Surrogate-model predictions

Within ML-predicted r2SCAN+rVV10, orthorhombic Ca₂Ga₂O₅(010) with an A15 Nb₃Te(110) overlayer (remark: this method failed a lab check: work of separation) is found to have a work of separation of 3.15 J/m².
tetragonal AgLaOS(001) with a monoclinic Ag₂SiS₃(001) overlayer was studied in ML-predicted r2SCAN+rVV10, where its work of separation equals 1.14 J/m².
Pnma Ni2Ge(100) on Pm-3m Cu3Au(100) was studied in ML-predicted r2SCAN+rVV10, where its work of separation equals 3.2 J/m².
Within ML-predicted r2SCAN+rVV10, bct indium(110) with an orthorhombic ruthenium diboride (110) overlayer is found to have a work of separation of 1.88 J/m².